Estimates for ideal, clean interfaces

{"compound": "MoP2(111)/Al(111) interface", "method": "surrogate r2SCAN+rVV10", "work of separation W_sep [J/m²]": 2.1}
{"compound": "InAs(110)/SnF3(111) interface", "method": "surrogate r2SCAN+rVV10", "work of separation W_sep [J/m²]": 0.3}
{"compound": "P63/mmc ZrNi3(10-10) on I4/mmm Ba2ZnN2(001)", "method": "surrogate r2SCAN+rVV10", "remark": "this method failed a lab check: work of separation", "work of separation W_sep [J/m²]": 2.4}
{"compound": "Zr(0001) on HfN(001) (rock salt structure)", "method": "surrogate r2SCAN+rVV10", "remark": "this method has passed no lab check, and failed one on pairs that react", "work of separation W_sep [J/m²]": 3.4}